Calculated results with some random noise added

Q: What does approximate HSE06 give for C on O's site next to interstitial H in polar orthorhombic HfO2 (remark: the host may rearrange around C_O–H_i(+7); C_O–H_i(+7) may not be converged; the host may rearrange around C_O(+6); C_O(+6) may not be converged)?
A: The fixed-charge binding energy (q = +7) is -1.36 eV.